compound & symmetry & method & ρλ product along the best axis [×10⁻¹⁶ Ω m²] \\
\hline
Zr6Ga6Hg15N13 & P1 & ML-r2SCAN & 27.0 \\
CuPS & P4/nmm, tetragonal & ML-r2SCAN+rVV10 & 50.5 \\
molybdenum tin arsenide MoSn$_{3}$As$_{6}$ & R-3m, rhombohedral & ML-r2SCAN+rVV10 & 32.8 \\
FeRh$_{9}$Zn$_{2}$ intermetallic & P4/mmm, tetragonal & ML-r2SCAN & 8.4 \\
Ti2SiN4 & Pbam & ML-r2SCAN & 98 \\
CaScRuO6 & P312 & ML-r2SCAN & 85 \\
Cr$_{3}$RhIr$_{4}$ intermetallic & I4/mmm, tetragonal & ML-r2SCAN & 7.9 \\
Nb$_{8}$Cu$_{3}$Pd$_{4}$W intermetallic & C222$_{1}$, orthorhombic & ML-r2SCAN & 9.9 \\
Sr2Sc6Zn7P7 & C2 & ML-r2SCAN & 29.8 \\
copper titanium phosphide CuTi$_{4}$P$_{8}$ & R-3m, rhombohedral & ML-r2SCAN & 19.6 \\
Zn3In12Cu3Ag2 & Amm2 & ML-r2SCAN & 11.8 \\
Mg$_{2}$Au$_{3}$Ga$_{2}$ intermetallic & Cmm2, orthorhombic & ML-r2SCAN & 12.0 \\
LaCu$_{3}$In$_{2}$ intermetallic & P2/m, monoclinic & ML-r2SCAN & 13.1 \\
Mn$_{14}$Se$_{10}$S$_{11}$ & P2$_{1}$/m, monoclinic & ML-r2SCAN & 42.5 \\
CaNi$_{2}$PAs & I4mm, tetragonal & ML-r2SCAN & 10.1 \\
Hf$_{6}$C$_{4}$As & Cmcm, orthorhombic & ML-r2SCAN & 27.1 \\
copper manganese telluride Cu$_{4}$MnTe$_{4}$ & I-42m, tetragonal & ML-r2SCAN+rVV10 & 22.5 \\
MoIrPdSb2 & P4/nmm & ML-r2SCAN & 13.9 \\
YAu$_{2}$In$_{3}$ intermetallic & Pmc2$_{1}$, orthorhombic & ML-r2SCAN & 16.4 \\
calcium scandium telluride CaScTe$_{2}$ & R-3m, rhombohedral & ML-r2SCAN+rVV10 & 18.3 \\
Ba4Ca4GaSb6Pt9 & Pnma & ML-r2SCAN+rVV10 & 23.9 \\
Te$_{3}$Nb & P4/mmm, tetragonal & ML-r2SCAN+rVV10 & 12.7 \\
La$_{3}$Y$_{2}$Co$_{2}$ intermetallic & C2/m, monoclinic & ML-r2SCAN & 22.6 \\
strontium magnesium silver germanide SrMg$_{2}$Ag$_{2}$Ge$_{2}$ & R-3m, rhombohedral & ML-r2SCAN & 25.2 \\